| compound | space group | system | method | remark | result |
|---|---|---|---|---|---|
| orthorhombic Ba₆O₁₀RbScZn₂ | Ama2, orthorhombic | - | ML-r²SCAN | - | estimated least direct gap 3.11 eV |
| La3Y6GaTe8Se3 | Cmcm | - | ML-r2SCAN+rVV10 | - | interband ε2 (0.5 eV) 28.3 |
| tetragonal Ag₂Cu₄La₁₉Sn₆ | I4₁/amd, tetragonal | - | ML-r²SCAN | - | reflectance (633 nm) 56.1 % |
| SrNbSbO6 | P-31c | Nb vacancy | ML-r2SCAN with HSE06 band edges | further charges may be stable | transition level below conduction band (0/-1) 1.94 eV |